{"formula": "WB(001)/HfSe2(0001)", "xc": "ML-r2SCAN+rVV10", "remark": "this method failed a lab check", "ideal work of separation (W_sep) [J m-2]": 0.74}